Rough figures, taken from calculations and perturbed at random

Calculations on Sc on Hf's site next to Y on Hf's site in monoclinic HfO2 (space group P21/c) with approximate HSE (remark: the host may rearrange around Sc_Hf–Y_Hf(+1)) yield a (0/+) level's depth below the conduction band minimum of 4.95 eV.

Calculations on C on O's site next to C on O's site in bixbyite In2O3 (space group Ia-3) with approximate HSE (remark: C_O–C_O(+8) is lower with its parts further apart; C_O–C_O(+8) may not be converged; C_O–C_O(+6) may not be converged; a level of C_O–C_O may be missing) yield a (6+/8+) level's depth below the conduction band minimum of 1.41 eV.

Calculations on Sc substituting for Al (ScAl) in 2H-AlN with approximate HSE (remark: at or just beyond a band edge in HSE06) yield a (−/0) level's depth below the conduction band minimum of 0.09 eV.

Calculations on the complex formed by Mn substituting for Ga and the Be interstitial (Mn_{Ga}–Beᵢ) in hexagonal GaN with approximate HSE yield a (+/2+) level's depth below the conduction band minimum of 2.17 eV.

With approximate HSE, we obtain for the complex formed by Mg substituting for Si and interstitial C (Mg_{Si}–Cᵢ) in 4H-SiC (space group P6₃mc) (remark: Mg_Si–C_i can rearrange into a lower defect) a (0/+) level's depth below the conduction band minimum of 2.26 eV.

Calculations on a molybdenum divacancy (VMo–VMo) in molybdenite (MoS₂) (space group P6₃/mmc) with approximate HSE (remark: v_Mo–v_Mo(-1) can rearrange into a lower defect; v_Mo–v_Mo can rearrange into a lower defect; the host may rearrange around v_Mo–v_Mo(-1)) yield a (2−/−) level's depth below the conduction band minimum of 0.65 eV.

With approximate HSE, we obtain for the complex formed by Al substituting for Si and Ti substituting for Hf (AlSi–TiHf) in HfSiO₄ (space group I4₁/amd) a (+/2+) level's depth below the conduction band minimum of 6.8 eV.

Calculations on the complex formed by N substituting for O and the H interstitial (N_{O}–Hᵢ) in monoclinic ZrO₂ (space group P2₁/c) with approximate HSE yield a (2−/0) level's depth below the conduction band minimum of 0.5 eV.

With approximate HSE, we obtain for the complex formed by a B substitutional and the Mn interstitial (B_{Si}–Mnᵢ) in diamond cubic Si (remark: at or just beyond a band edge in HSE06) a (−/0) level's depth below the conduction band minimum of -0.59 eV.

Calculations on C on As's site next to Zn on Ga's site in CuAu-I ordered InGaAs2 (space group P-4m2) (an ordered alloy) with approximate HSE (remark: at or just beyond a band edge in HSE06) yield a (2−/−) level's depth below the conduction band minimum of 1.17 eV.